Predictions of a model fitted to DFT for real and hypothetical materials:

ML-DFT-r2SCAN run on ZrTaGa2CoNi3 (space group Cmcm) finished: cohesive energy of the solid = 5.20 eV atom⁻¹
ML-DFT-r2SCAN run on CSn6Ag5 (space group Pa-3) finished: mean imaginary part of the interband dielectric function from 800 to 2500 nm = 63.1